Estimated by a model fitted to DFT

At the surrogate r2SCAN+rVV10 level, TiGe2(010) [Fddd]/CsS(010) [Immm] (remark: this method failed a lab check: work of separation) shows an ideal work of separation (W_sep) of 0.78 J m⁻². At the surrogate r2SCAN+rVV10 level, TaMoN(001) [P4/nmm]/CrSb(10-10) [P63/mmc] shows an ideal work of separation (W_sep) of 0.85 J m⁻². According to surrogate r2SCAN+rVV10, the Ag(001)/MoSi2(101) interface (remark: this method has passed no lab check, and failed one on pairs that react) has a separation work of 2.37 J m⁻². According to surrogate r2SCAN+rVV10, Ta3N5(001) [Cmcm]/CaCO3(10-14) [R-3c] has an ideal work of separation (W_sep) of 1.35 J m⁻². According to surrogate r2SCAN+rVV10, FePt(001) [P4/mmm]/CaMg2N2(0001) [P-3m1] (remark: this method failed a lab check: work of separation) has an ideal work of separation (W_sep) of 1.26 J m⁻². According to surrogate r2SCAN+rVV10, MgB2(0001) [P6/mmm]/La2O2S(0001) [P-3m1] (remark: this method failed a lab check: work of separation) has an ideal work of separation (W_sep) of 1.39 J m⁻². According to surrogate r2SCAN+rVV10, Mn2Au(001) [I4/mmm]/YbPd(111) [Pm-3m] has an ideal work of separation (W_sep) of 2.7 J m⁻². At the surrogate r2SCAN+rVV10 level, ScPd3(100) [Pm-3m]/BAs(110) [F-43m] (remark: this method failed a lab check: work of separation) shows an ideal work of separation (W_sep) of 2.42 J m⁻².